Rough figures, taken from calculations and perturbed at random

- BN [P63/mmc], F migration by the vacancy mechanism, hexagonal, on N's site, paired with a vacancy of N, charge +3: approximate HSE06 (remark: r2SCAN's barrier changed by -0.39 eV from the smaller supercell to the larger, so it may not be converged in the cell's size; The guest and the vacancy have formal charges of one sign, so they may repel, and be kept together only by the definition; At the highest saddle the closed shell isn't the lowest electronic state) E_m (3D) 5.17 eV
- TiO₂ [I4₁/amd], interstitial Ru diffusion, anatase, q = +4, unpaired electrons: 2: approximate r²SCAN E_m (3D) 1.19 eV
- CaF2 [Fm-3m], Pd migration by the interstitial mechanism, fluorite-type, charge +2, unpaired electrons: 2: approximate HSE06 (remark: r2SCAN's barrier changed by -0.37 eV from the smaller supercell to the larger, so it may not be converged in the cell's size) E_m (3D) 1.96 eV
- La2O3 [P-3m1], Ca migration by the vacancy mechanism, hexagonal, on La's site, paired with a vacancy of La, charge -4: approximate HSE06 (remark: The guest and the vacancy have formal charges of one sign, so they may repel, and be kept together only by the definition) 2D migration barrier in the (0 0 1) plane 1.74 eV